Calculated results with some random noise added

Crystal & Symmetry & Case & Method & Remark & Result \\
\hline
α-Al2O3 & - & Ga replacing an Al atom paired with a V_Al vacancy & approximate HSE06 & Ga_Al–v_Al can rearrange into a lower defect & ε(-1/-2) above the valence band maximum 1.93 eV \\
bixbyite In2O3 & Ia-3 & substitutional Ti on the In site next to N at a site normally held by O & approximate HSE06 & - & position of the +2/0 level above the VBM 2.3 eV \\